Approximate values from a learned model for known or invented materials (not simulated directly).

[ML-r²SCAN+U] triclinic Sr₇CaZr₃Ti₂Mn₃O₂₄ [P-1]: distance to the next conduction band of its spin = 0.05 eV